# Surrogate-model predictions for possibly hypothetical materials (not first-principles results)

[ML-r2SCAN meta-GGA] Zr6WGa2 [P-62m, #189]: plasma energy = 2.91 eV
[ML-r2SCAN meta-GGA] HfO2–largely disordered TaY interface (remark: a learned potential made the glass): unrelaxed work of separation = 4.15 J m-2
[ML-r2SCAN+rVV10] TaBO4(100) grown on AlAs(110) (remark: this method failed a lab check): W_sep = 1.41 J m-2
[an ML model of a dielectric-dependent hybrid with spin–orbit coupling] β-In0.5Al1.5O3/β-Al1.25In0.25Ga0.5O3, coherently strained to (001)-oriented β-Al0.75Ga1.25O3 (remark: this method failed a lab check): conduction-band edge of β-Al1.25In0.25Ga0.5O3 above that of β-Al1.5In0.5O3 = -0.12 eV